* LaSe3 (Cmcm): ML-r²SCAN+rVV10 transverse contraction ratio 0.281
* Hg7PtGa32Se24 (P1): ML-r²SCAN+rVV10 net magnetic moment μ 0.000 Bohr magnetons per atom
* Zn3Ge3Ru3W2O19 (Amm2): ML-r²SCAN+U energy of the lowest non-ferromagnetic order relative to the ferromagnetic state -5 meV per magnetic atom
* Ba8I3BrCl4F8 (Cc): ML-r²SCAN+rVV10 predicted E_g^SOC 4.49 eV
* TiP2S7 (Fddd): ML-r²SCAN+rVV10 mean sound speed 2.67 km s⁻¹
* Ba2V3Cd2PO14 (P-1), at 300 K: ML-r2SCAN lattice heat conductivity 1.04 W/m·K
* Sr3Au (Fm-3m): ML-r2SCAN transverse acoustic velocity 1.32 km s⁻¹
* Ge4H2MgN2O5S (P21): ML-r²SCAN+rVV10 elastic stiffness constant C44 15.6 GPa
* Ag3Ga2Al (Pmmn): ML-r2SCAN imaginary relative permittivity (2nk) at 633 nm 28.4
* Ce2PbC2 (C2/c): ML-r²SCANh density ρ 7.65 g/cc
* Ba2Li2Ag (C2/c): ML-r2SCAN universal anisotropy index (5G_V/G_R + K_V/K_R − 6) 0.81
* Ba3Hg2Fe2F16 (P21): ML-r²SCAN and HSE06 sub-bandgap reflectance 0.0511